Task: estimate the ML-r2SCAN+rVV10 result for amorphous zinc-tellurium-selenium-sulfur (23 at.% Zn, 34 at.% Te, 17 at.% Se and 26 at.% S) (remark: a learned potential made the glass).
Answer: formation energy -0.25 eV/atom

Task: estimate the ML-r2SCAN+rVV10 result for KNa2CeCl6 (R3).
Answer: formation energy -2.38 eV per atom

Task: estimate the ML-GW (G0W0 from r2SCAN) result for InMo(BF4)F2 (P1).
Answer: predicted band gap 4.76 eV

Q: What does ML-DFT-r2SCAN give for Fe16Ru47Cd (Cm)?
A: The bulk modulus is 265 GPa.